Approximate values from a learned model for possibly hypothetical materials.

With ML-r2SCAN+rVV10, we obtain for a-Si:H (66 at.% Si and 34 at.% H, 2.285 g/cc) (remark: a learned potential made the glass) a modulus of elasticity in tension of 97 GPa.
Calculations on a-SnSiAs (atomic ratio Sn:Si:As = 27:22:51) with ML-r2SCAN+rVV10 (remark: a learned potential made the glass) yield a modulus of elasticity in tension of 45.8 GPa.
With ML-r2SCAN+rVV10, we obtain for amorphous Ag21Al11Se44Te24 (remark: a learned potential made the glass) a modulus of elasticity in tension of 30.0 GPa.
With ML-r2SCAN+rVV10, we obtain for a-Si–B–Al–O–N (29.2 at.% Si, 5.5 at.% B, 4.7 at.% Al, 33.9 at.% O and 26.6 at.% N) (remark: a learned potential made the glass) a modulus of elasticity in tension of 139 GPa.
With ML-r2SCAN+rVV10, we obtain for amorphous Ta42Zn22Ga19In17 oxide (remark: a learned potential made the glass) a modulus of elasticity in tension of 97 GPa.
Calculations on a-C:H (50 at.% C and 50 at.% H, 2.342 g/cc) with ML-r2SCAN+rVV10 (remark: a learned potential made the glass) yield a modulus of elasticity in tension of 332 GPa.
With ML-r2SCAN+rVV10, we obtain for a-Al–Sr–Si–O (17.1 at.% Al, 13.9 at.% Sr, 9.8 at.% Si and 59.2 at.% O) (remark: a learned potential made the glass) a modulus of elasticity in tension of 76 GPa.
Calculations on amorphous Mg11Sn6Te83 with ML-r2SCAN+rVV10 (remark: a learned potential made the glass) yield a modulus of elasticity in tension of 22.5 GPa.
With ML-r2SCAN+rVV10, we obtain for amorphous Al90Y10 oxide (remark: a learned potential made the glass) a modulus of elasticity in tension of 150 GPa.
With ML-DFT-r2SCAN, we obtain for NiZnW metallic glass (atomic ratio Ni:Zn:W = 69:27:4) (remark: a learned potential made the glass; the modulus is about 15% above a fully relaxed glass's) a modulus of elasticity in tension of 116 GPa.
Calculations on amorphous Al53Sn26Ga21 oxide with ML-r2SCAN+rVV10 (remark: a learned potential made the glass) yield a modulus of elasticity in tension of 147 GPa.
Calculations on CaZr metallic glass (atomic ratio Ca:Zr = 77:23, 2.505 g/cc) with ML-r2SCAN+rVV10 (remark: a learned potential made the glass) yield a modulus of elasticity in tension of 32.2 GPa.